# Estimates from a network trained on simulations

ML-r2SCAN+U predicts that a tetragonal Ba$_{4}$MnO$_{5}$(310) slab (#87) has a surface energy per unit area of 0.44 J m-2.